Task: estimate the ML-r²SCAN+rVV10 result for orthorhombic RhSrSb (001) (Pnma).
Answer: surface energy σ 1.01 J/m²